Every entry in this file is a machine-learned estimate of what the listed functional would return, not a calculated or measured result. Some random noise has been added.

With exchange and correlation described by ML-HSE06, the pairing energy (positive means attraction) for neutral pair from neutral constituents for V_Si-Cd_Si in zinc blende SiGe (ordered alloy structure) is about 2.0 eV.
Based on ML-HSE06, the binding energy of the complex (neutral defects, isolated defects minus complex) for interstitial Na next to interstitial Ti in diamond cubic Si (Fd-3m) is estimated at about 1.1 eV.
Next is the Sn3TeV complex in Si, where ML-HSE06 puts the cluster binding energy (isolated neutral vacancy and dopants minus the neutral cluster) at 5.2 eV.
The ML-HSE06 functional places the interstitial binding energy (relative to the existing neutral cluster and a distant neutral interstitial, positive if bound) for the H interstitial bound to a vacant site bordered by four In in substitutional positions in elemental silicon at 1.7 eV.
As for the defect in Si-I made by adding the Cu interstitial to a cluster of one Te substituted next to a vacancy, the trapping energy (energy released when the neutral cluster binds one more neutral interstitial) with ML-HSE06 comes out at 3.6 eV.
Method: ML-HSE06; property: association energy (energy released on pairing) for neutral defects; structure: the Al(Ge)-Fᵢ complex in zinc-blende Si₀.₅Ge₀.₅ (#216, ordered mixed crystal); value: 1.2 eV.
The ML-HSE06 prediction for the association energy (neutral pair from neutral constituents, > 0 is attractive) of a substitutional In dopant neighboring a substitutional Ni dopant in diamond cubic Si (No. 227) is 0.5 eV.
Using ML-HSE06, we find that the binding energy of the complex for neutral pair from neutral constituents (positive if bound) for silicon on a lattice site next to nickel in an interstitial position in diamond-cubic Ge (Fd-3m, no. 227) is -0.01 eV.
With the ML-HSE06 functional, the interstitial trapping energy for interstitial Co trapped by the vacancy-centred Ge4V cluster in diamond cubic silicon (remark: all defects neutral) works out to about 3.4 eV.
